These calculated values have been blurred a little, so none is exact.

According to approximate hybrid DFT (HSE06), the (5+/4+) transition level above the valence band for a silicon–nitrogen defect pair (Si<sub>In</sub>–N<sub>O</sub>) in cubic indium oxide (remark: N_O–Si_In(+5) has rearranged away from the named sites; N_O–Si_In(+5) may not be converged; the host may rearrange around N_O–Si_In(+5)) equals 0.42 eV.
The approximate PBE0 prediction for the (+/0) donor level above the valence band of a carbon–aluminum defect pair (C<sub>O</sub>–Al<sub>Si</sub>) in alpha-quartz silica (No. 154) (remark: Al_Si–C_O(0) has rearranged away from the named sites) is 3.48 eV.
For a vacancy of Sb next to interstitial H in zinc-blende GaSb (F-43m) (remark: v_Sb–H_i(-1) can rearrange into a lower defect; v_Sb–H_i can rearrange into a lower defect), the (0/-) acceptor level above the valence band expected from approximate hybrid DFT (HSE06) is about 0.8 eV.
Note on a magnesium–chlorine defect pair (Mg<sub>Zr</sub>–Cl<sub>O</sub>) in baddeleyite (zirconia): (-/2-) double acceptor level above the valence band with approximate PBE0 is 5.7 eV.
Based on approximate hybrid DFT (HSE06), the (2+/+) double donor level above the valence band for an interstitial vanadium atom in Si (silicon) is estimated at about -0.56 eV.
Using approximate hybrid DFT (HSE06), we find that the (+/0) donor level above the valence band for Li on Ga's site next to a vacancy of O in β-Ga2O3 (C2/m) is about 0.6 eV.
Note that the approximate hybrid DFT (HSE06) (0/-) acceptor level above the valence band for hafnium replacing aluminum in theta-alumina is 6.2 eV.
